Surrogate-model predictions

ML-r2SCAN+rVV10 predicts that the Fm-3m Ag (110)/Fm-3m Co2MnSn (100) interface has a work of separation of 2.82 J/m².
ML-r2SCAN+rVV10 predicts that the Immm V3B4 (110)/Fd-3m YNi2 (111) interface has a work of separation of 3.75 J/m².
ML-r2SCAN+rVV10 predicts that RuAl (110) on top of fluorite-structured CoSi2 (110) (remark: this method has passed no lab check, and failed one on pairs that react) has a work of separation of 4.24 J/m².
ML-r2SCAN+rVV10 gives the C2/m Ni3Sn4 (001)/Fm-3m Rh2P (100) interface a work of separation of 3.69 J/m².
ML-r2SCAN+rVV10 predicts that TiN (001) on top of C40-structured NbSi2 (0001) (remark: this method has passed no lab check, and failed one on pairs that react) has a work of separation of 2.25 J/m².
ML-r2SCAN+rVV10 predicts that the I4/mmm Hf3Te2 (001)/I4/mmm TiGa3 (001) interface has a work of separation of 1.34 J/m².
ML-r2SCAN+rVV10 gives Ba (110) on top of TiSi2 (111) (C49 type) (remark: this method has passed no lab check, and failed one on pairs that react) a work of separation of 1.94 J/m².
ML-r2SCAN+rVV10 predicts that Pm-3m LuPd(110) on P42/mnm MnF2(100) (remark: this method failed a lab check: work of separation) has a work of separation of 2.09 J/m².
ML-r2SCAN+rVV10 predicts that the R-3m LiPb (10-11)/P4/mbm Hf3Ge2 (100) interface has a work of separation of 2.21 J/m².
ML-r2SCAN+rVV10 predicts that P4/mbm KAlF4(001) on P63/mmc InSe(0001) has a work of separation of 0.12 J/m².
ML-r2SCAN+rVV10 predicts that P21/m NbSe3(001) on I41/a SrZnF4(101) (remark: this method failed a lab check: work of separation) has a work of separation of 0.49 J/m².
ML-r2SCAN+rVV10 gives the R-3m PtTe (0001)/Cmcm CrB (111) interface a work of separation of 1.33 J/m².
ML-r2SCAN+rVV10 predicts that the P-3m1 SrZn2P2 (10-11)/Fm-3m NaCl (100) interface has a work of separation of 0.46 J/m².
ML-r2SCAN+rVV10 predicts that the P63/mmc Lu (10-11)/Fm-3m Rb2PtCl6 (111) interface (remark: this method failed a lab check: work of separation) has a work of separation of 2.65 J/m².
ML-r2SCAN+rVV10 gives the Pm-3m FeNi3 (110)/P63/mcm Hf5Ge3 (10-10) interface a work of separation of 4.14 J/m².
ML-r2SCAN+rVV10 gives the Fd-3m Pd13Te3 (100)/Fm-3m HoS (100) interface a work of separation of 2.19 J/m².